ML estimates for possibly hypothetical materials (not simulated directly):

Compound  Space group  Theory  Refractive index
VGa3Ba3Ge2O14  P321  ML-r2SCAN meta-GGA  1.90
BeCsBr3  P6_3/mmc  ML-r2SCAN and r2SCAN+rVV10  1.72
HgO10N2H8Br2  P-1  ML-HSE06 hybrid DFT  1.643
SnBi3Ag3S8  R-3m  ML-r2SCAN meta-GGA  3.51
Ac2Si2O7  C2/m  ML-HSE06 hybrid DFT  1.72
CuGeIrS4  Imma  ML-r2SCAN meta-GGA  3.37
ZrLiRbBr6  P-31c  ML-r2SCAN and r2SCAN+rVV10  1.78
Sc6SeO12  R-3  ML-r2SCAN meta-GGA  2.12
CsTi2As3O12  R-3m  ML-r2SCAN meta-GGA  1.98
Sc6TeS12  R-3  ML-HSE06 hybrid DFT  2.83
ZrZnAs2O6  Cm  ML-r2SCAN meta-GGA  1.91
Rb3AsSe4  P-43n  ML-HSE06 hybrid DFT  1.95